# Neural-network predictions for known or invented materials

With ML-r²SCAN with HSE06 band edges, we obtain for carbon at the rubidium position in F6LuRb3 in C2/m (remark: further charges may be stable) a transition level above valence band (+1/0) of 4.7 eV.
Calculations on chlorine at the oxygen position in spinel O4Rh2Zn with ML-DD-RSH-CAM (remark: further charges may be stable) yield a transition level above valence band (+1/0) of 2.7 eV.
With ML-DD-RSH-CAM, we obtain for an oxygen monovacancy in O3TeTl2 in C2/m (remark: further charges may be stable) a transition level above valence band (+1/0) of 1.8 eV.
With ML-r²SCAN with HSE06 band edges, we obtain for Zn on Cu's site in Y3Cu3Sb4 in I-43d (remark: further charges may be stable) a transition level above valence band (+1/0) of 0.6 eV.
With ML-r²SCAN with HSE06 band edges, we obtain for a native sulfur interstitial in GeHg2S4Zn in C2/m (remark: further charges may be stable) a transition level above valence band (+1/0) of 0.5 eV.
Calculations on magnesium at the lithium position in LaLi3Sb2 in P-3m1 with ML-HSE06 (remark: further charges may be stable) yield a transition level above valence band (+1/0) of 0.2 eV.
Calculations on Sn on Cd's site in CdZn7Se8 in F-43m with ML-HSE06 (remark: further charges may be stable) yield a transition level above valence band (+1/0) of 1.5 eV.
With ML-HSE06, we obtain for oxygen at the arsenic position in As2Mg in I4122 (remark: further charges may be stable) a transition level above valence band (+1/0) of 0.5 eV.
With ML-HSE06, we obtain for a germanium-on-barium antisite defect in BaGeO3 in R-3 (remark: further charges may be stable) a transition level above valence band (+1/0) of 2.4 eV.
Calculations on an aluminum-on-strontium antisite defect in Ag2Al2Cr2MgSe12Sr4 in P21/c with ML-HSE06 (remark: further charges may be stable) yield a transition level above valence band (+1/0) of 0.9 eV.
With ML-HSE06, we obtain for chlorine at the sulfur position in SZn in F-43m (remark: further charges may be stable) a transition level above valence band (+1/0) of 3.4 eV.
Calculations on a tellurium monovacancy in Be3PtTe4 in P42/mmc with ML-r²SCAN+rVV10 with HSE06 band edges (remark: further charges may be stable) yield a transition level above valence band (+1/0) of 0.5 eV.
Calculations on a nitrogen-on-gallium antisite defect in AlGaN2 in Pmc21 with ML-HSE06 (remark: further charges may be stable) yield a transition level above valence band (+1/0) of 2.1 eV.
Calculations on B on Sn's site in SnS2 in P42/mnm with ML-HSE06 (remark: further charges may be stable) yield a transition level above valence band (+1/0) of 0.6 eV.
With ML-r²SCAN with HSE06 band edges, we obtain for nitrogen at the germanium position in Ag2GeS3 in Cmc21 (remark: further charges may be stable) a transition level above valence band (+1/0) of 0.4 eV.
Calculations on copper in an interstitial position in Ag2GeMgO4 in I-4 with ML-HSE06 (remark: further charges may be stable) yield a transition level above valence band (+1/0) of 2.0 eV.
Calculations on iodine at the selenium position in BiRuSe in P21/c with ML-r²SCAN with HSE06 band edges (remark: further charges may be stable) yield a transition level above valence band (+1/0) of 0.9 eV.
With ML-DD-RSH-CAM, we obtain for a bismuth-on-silver antisite defect in AgBiS2 in R-3m (remark: further charges may be stable) a transition level above valence band (+1/0) of 1.1 eV.
Calculations on molybdenum at the tantalum position in Li5O5Ta in C2/m with ML-r²SCAN with HSE06 band edges (remark: further charges may be stable) yield a transition level above valence band (+1/0) of 3.3 eV.
Calculations on O vacancy in Ca4Al2Si2O11 in C2 with ML-DD-RSH-CAM (remark: further charges may be stable) yield a transition level above valence band (+1/0) of 5.5 eV.
Calculations on lanthanum at the calcium position in Ca3GeO in Pm-3m with ML-r²SCAN with HSE06 band edges (remark: further charges may be stable) yield a transition level above valence band (+1/0) of 0.4 eV.
Calculations on sulfur at the fluorine position in titanite-type AlCaFO4Si with ML-HSE06 (remark: further charges may be stable) yield a transition level above valence band (+1/0) of 2.7 eV.
Calculations on chromium at the magnesium position in Cd3MgTe4 in Amm2 with ML-HSE06 (remark: further charges may be stable) yield a transition level above valence band (+1/0) of 0.1 eV.
Calculations on bromine at the selenium position in N2SeZr2 in P63/mmc with ML-r²SCAN with HSE06 band edges (remark: further charges may be stable) yield a transition level above valence band (+1/0) of 1.2 eV.
With ML-r²SCAN with HSE06 band edges, we obtain for a chromium-on-lanthanum antisite defect in Cr2LaO8Sm in I-4m2 (remark: further charges may be stable; 4f levels left out) a transition level above valence band (+1/0) of 0.8 eV.
Calculations on lithium in an interstitial position in Au3HP4Si4 in R3m with ML-HSE06 (remark: further charges may be stable) yield a transition level above valence band (+1/0) of 1.4 eV.
With ML-r²SCAN with HSE06 band edges, we obtain for barium at the cesium position in Al3Cs2F12Li in R-3m (remark: further charges may be stable) a transition level above valence band (+1/0) of 8.2 eV.
With ML-r²SCAN with HSE06 band edges, we obtain for hydrogen at the oxygen position in CaO3Zr in Pnma (remark: further charges may be stable) a transition level above valence band (+1/0) of 5.2 eV.
Calculations on iodine at the tellurium position in O8SnTe3 in Ia-3 with ML-DD-RSH-CAM (remark: further charges may be stable) yield a transition level above valence band (+1/0) of 3.5 eV.
With ML-r²SCAN+rVV10 with HSE06 band edges, we obtain for chlorine at the selenium position in SeSr in Fm-3m (remark: further charges may be stable) a transition level above valence band (+1/0) of 3.0 eV.
With ML-HSE06, we obtain for fluorine at the oxygen position in Au2O11Se4 in C2/c (remark: further charges may be stable) a transition level above valence band (+1/0) of 2.0 eV.
With ML-r²SCAN with HSE06 band edges, we obtain for a native lithium interstitial in As3LiSi2 in Cmc21 (remark: further charges may be stable) a transition level above valence band (+1/0) of 1.6 eV.